Output of a DFT surrogate

Compound  Functional  Interface energy E_int [J/m²]
ScPt3 on InGaP2(110)  ML-r2SCAN  0.30
HfNi₂Si₂/GaSb(001) contact  ML-r2SCAN  1.16
CaAu₅/GaN(0001̄) contact  ML-r2SCAN  0.75
WP2 on AlN(0001)  ML-r2SCAN  2.44
ScRh on ZnSe(001)  ML-r2SCAN  0.18
CaAl2 on Si(110), with segregated Te  ML-r2SCAN  0.46
Ti₃SiC₂/ZnO(101̄0) contact  ML-r2SCAN  -3.10
NbCr₂/AlGaAs₂(001) contact  ML-r2SCAN  0.80